Estimates from a network trained on simulations (not calculations)

| Formula | Space group | System | Functional | Remark | Result |
|---|---|---|---|---|---|
| PdMnS4 | Imma | - | ML-r²SCAN | without LO-TO splitting | highest Γ-point phonon frequency 383 cm^-1 |
| WCuF6 | R-3 | - | ML-HSE06 | - | high-frequency relative permittivity 3.87 |
| La5As4S | I4/mmm | - | ML-r2SCAN+rVV10 | - | formation energy per atom -2.00 eV/atom |
| amorphous (TiO2)0.775(La2O3)0.156(ZrO2)0.069 | - | - | ML-r2SCAN+rVV10 | a learned potential made the glass | modulus of elasticity 109 GPa |
| LaSr2SbO6 | R-3 | at 300 kelvin | ML-r²SCAN | - | lattice thermal conductivity without isotope scattering 1.48 W m-1 K-1 |
| a-Hf0.8Sc0.2O1.9/4H-SiC | - | - | ML-r2SCAN with hybrid band edges | a learned potential made the glass; this method failed a lab check | conduction band discontinuity (insulator minus the semiconductor) 0.84 eV |
| Sn3Al4Ti3La4O24 | P3m1 | Al_{i} center, under the most favorable growth conditions for the defect | ML-r2SCAN with HSE06 band edges | further charges may be stable | formation energy with the Fermi level at midgap -0.22 eV |
| PdSe (001) [P42/mbc]/MoSe2 (0001) [P63/mmc] interface | - | - | ML-r2SCAN+rVV10 | this method failed a lab check | W_sep 0.51 J/m^2 |
| calcium scandate (CaSc2O4) | Cmcm | F_{O} center, under the most favorable growth conditions for the defect | ML-r2SCAN with HSE06 band edges | further charges may be stable | formation energy with the Fermi level at midgap -1.84 eV |
| amorphous Si–Ta–O–N (32.6 at.% Si, 1.4 at.% Ta, 60.7 at.% O and 5.3 at.% N) | - | - | an ML model of a learned potential | - | mass density (ρ) 2.50 g/cm3 |
| Mg4NaAs3 | P4/mmm | - | ML-r2SCAN+rVV10 | - | average electron effective mass 0.32 m_e |
| amorphous Ti37Al34Si20La9 oxide | - | - | ML-r2SCAN with HSE06's shift | a learned potential made the glass; this method failed a lab check | predicted Tauc gap 4.42 eV |
| amorphous Ge36Te47Se17 | - | - | ML-r²SCAN | a learned potential made the glass | static relative permittivity 21.4 |
| AuBa2P | Fm-3m | H_{i} center | an ML model of the study of a defect (r2SCAN, against HSE06's band edges) | further charges may be stable | defect formation energy at mid-gap under the most favorable growth conditions 0.84 eV |
| AgMgCa(100) surface | Pnma | - | ML-PBEsol | - | electron work function 2.72 eV |
| KCr2Te4 | Pmmn | neutral K vacancy, K-rich | ML-r²SCAN | - | ΔE_f 2.50 eV |
| TeSO4 | Cc | C_{Te} center | an ML model of the study of a defect (r2SCAN, against HSE06's band edges) | further charges may be stable | defect formation energy at mid-gap under the most favorable growth conditions 2.74 eV |
| Ge (001)/Ru2Si interface | - | - | ML-r²SCAN | - | interfacial energy 0.80 J/m^2 |
| NiSrBaTeO6 | C2/c | - | ML-r2SCAN+U | - | average electron effective mass 0.45 m_e |
| Zn4Ga3AuO9 | C2/c | - | ML-r²SCAN | - | average electron effective mass 0.31 m_e |
| In0.5Ga0.5Sb/AlAs0.4375Sb0.5625 on InAs(001) | - | - | ML-HSE06 with spin–orbit coupling | this method failed a lab check | band offset CBM(second layer) − CBM(first layer) 0.24 eV |
| LaLuO3/SrSnO3 on KNbO3(001) | - | - | an ML model of a dielectric-dependent hybrid with spin–orbit coupling | this method failed a lab check | band offset CBM(second layer) − CBM(first layer) -3.27 eV |
| bcc cobalt | - | dilute solid solution of platinum | ML-r²SCAN | - | ΔH_sol (elemental solute reference) -0.01 eV |
| Ga4HgAs4Se(11-20) surface | R3m | from the bulk band edges | ML-HSE06 | - | E_vac − E_VBM 5.34 eV |